Calculated results with some random noise added

[approximate hybrid DFT (HSE06)] alpha-alumina, carbon at the oxygen position complexed with magnesium at the aluminum position: donor level (0/+1) above Ev = 3.23 eV
[approximate hybrid DFT (HSE06)] quartz (silica) (P3₂21, no. 154), hydrogen interstitial complexed with the hydrogen interstitial: complex binding energy (positive if bound) for neutral defects = 5.65 eV